ML-r2SCAN+rVV10 gives Sr2Ca6Te3Se4S (C2/c) (remark: without LO-TO splitting) an ω_max(Γ) of 247 cm^-1.